ML-r²SCAN predicts that a film of Sb3Sr on a-Al2O3 (remark: a learned potential made the glass) has a rigid work of separation of 1.05 J/m2.